| Compound | Symmetry | System | Theory | Ionization energy [eV] |
|---|---|---|---|---|
| Na3Gd3Si3GeS14 | P-1, triclinic | (112) face | ML-r2SCAN | 5.80 |
| silver antimony diselenide (AgSbSe2) | Pbcn, orthorhombic | (100) face | ML-r2SCAN+rVV10 | 5.21 |
| RbSbS2 | R-3m, rhombohedral | (10-14) face | ML-r2SCAN+rVV10 | 4.05 |
| K4CuSeO2 | P-1, triclinic | (010) face | ML-r2SCAN | 2.30 |
| K2CdSiO4 | I-4, tetragonal | (100) face | ML-r2SCAN | 5.40 |
| MoO3·H2O | P-1 | (011) surface | ML-r2SCAN | 8.28 |
| KAlSnSb2 | P3m1, trigonal | (0001) face | ML-r2SCAN+rVV10 | 1.76 |
| BaMg2Si2O7 | P3, trigonal | (0001) face | ML-r2SCAN | 4.60 |